Surrogate-model predictions

tetragonal hafnium silicate (space group I41/amd), substitutional magnesium on the silicon site next to substitutional carbon on the oxygen site by estimated HSE (remark: shallow levels aren't counted) => transition level ε(+2/+3) measured from the VBM 2.41 eV
zinc blende aluminum arsenide (space group F-43m), interstitial sulfur (S_i) diffusion, q=0 by ML-estimated r²SCAN => migration barrier 1.13 eV
bixbyite indium(III) oxide, substitutional yttrium on the indium site next to substitutional gallium on the indium site by surrogate HSE => pairing energy (Fermi level at the host's own trapped hole's level, positive = bound) 0.15 eV
beta-gallium(III) oxide, substitutional phosphorus on the oxygen site next to substitutional aluminum on the gallium site by ML-HSE (remark: shallow levels aren't counted) => transition level ε(+1/+3) measured down from the CBM 2.29 eV
silicon-I, oxygen interstitial defect next to a chromium interstitial defect by estimated HSE => pairing energy (Cr_i^0 + O_i^0 ⇌ (Cr_i-O_i)^0, positive = bound) 0.55 eV
wurtzite gallium nitride, gallium vacancy next to substitutional indium on the gallium site by ML-predicted HSE => pairing energy (In_Ga^0 + V_Ga^+1 ⇌ (In_Ga-V_Ga)^+1, positive = bound) 0.08 eV
C (space group Fd-3m), interstitial H next to interstitial Li by ML-predicted HSE (remark: shallow levels aren't counted) => transition level ε(0/+1) measured from the VBM 1.86 eV
4H-silicon carbide (space group P63mc), substitutional antimony on the carbon site next to substitutional nitrogen on the silicon site by ML-HSE (remark: shallow levels aren't counted) => transition level ε(0/+1) measured from the VBM 1.71 eV
sapphire (aluminum oxide), interstitial oxygen next to a cobalt interstitial defect by surrogate HSE (remark: shallow levels aren't counted) => transition level ε(0/+1) measured from the VBM 3.49 eV
monoclinic hafnia (space group P21/c), cobalt interstitial defect next to substitutional titanium on the hafnium site by ML-HSE (remark: shallow levels aren't counted) => transition level ε(0/+1) measured from the VBM 3.42 eV
α-tin monoxide (space group P4/nmm), substitutional yttrium on the tin site next to substitutional nitrogen on the oxygen site by ML-HSE => pairing energy (N_O^-1 + Y_Sn^+1 ⇌ (N_O-Y_Sn)^0, positive = bound) 0.33 eV
monoclinic zirconium dioxide (space group P21/c), oxygen vacancy next to substitutional lithium on the zirconium site by surrogate HSE => pairing energy (EF = Ev + Eg/2, positive = bound) 2.27 eV
cubic yttria, iron interstitial defect next to a carbon interstitial defect by surrogate HSE => pairing energy (n-type limit, EF = Ec, positive = bound) 0.47 eV
2H-aluminum nitride, substitutional yttrium on the aluminum site next to substitutional indium on the aluminum site by estimated HSE => pairing energy (p-type limit, EF = Ev, positive = bound) -0.07 eV
zinc blende ZnS (space group F-43m), substitutional phosphorus on the sulfur site next to substitutional silver on the zinc site by surrogate HSE (remark: shallow levels aren't counted) => transition level ε(−1/0) measured from the VBM 1.13 eV
bulk 2H-tungsten diselenide (space group P63/mmc), interstitial platinum (Pt_i) diffusion, q=+1 by surrogate r²SCAN => migration barrier 1 eV